Ga₃PtN [P4̄m2] by ML-DFT-r2SCAN → ΔE_f -0.4 eV atom⁻¹
Al4Ga2Sb3As3 [P21/m] by ML-r²SCAN+rVV10 → ΔE_f -0.3 eV atom⁻¹
CsH₂PdF₅ [P1̄] by ML-DFT-r2SCAN → ΔE_f -1.9 eV atom⁻¹
Mg₁₀Bi₅Te₄Pd₂ [P3m1] by ML-r²SCAN+rVV10 → ΔE_f -0.6 eV atom⁻¹
Na₂Hf₄ZnPb₉O₂₈ [C2] by ML-r²SCAN+rVV10 → ΔE_f -1.9 eV atom⁻¹
Cs₃(CO₃)Cl [R3̄c] by ML-r²SCAN+rVV10 → ΔE_f -2.0 eV atom⁻¹
LaMnCrNi₄C₄ [F4̄3m] by ML-DFT-r2SCAN → ΔE_f 0.0 eV atom⁻¹
LuNbO4 [Cmcm] by ML-DFT-r2SCAN → ΔE_f -3.3 eV atom⁻¹